Estimates, from a fitted model

For each compound: ML-estimated thermal conductivity [W/(m K)]; ML-estimated formation enthalpy [eV/atom]; ML-estimated Debye temperature θ_D [K]; ML-estimated volume per atom [Å³/atom]; ML-estimated highest optical phonon frequency [cm-1]
CoGa₂ = 34.8 -0.26 411 14.31 286
TlYMo₂O₈ = 2.04 -2.33 286 14.92 913
Pb₂GaRbBr₈ = 0.307 -1.17 114 33.7 225
PbFeSrS₃ = 0.98 -1.18 231 23.9 344
Na3Si2P3O13 = 3.14 -2.74 665 10.52 1237
Lu3Fe5O12 = 5.8 -2.56 487 11.62 728
Ca₁.₄Pb₀.₆O₂ (C2/m, monoclinic) = 2.63 -2.60 382 15.22 454
Sm₄Tl₁₂S₁₃ = 0.64 -1.06 153 27.2 270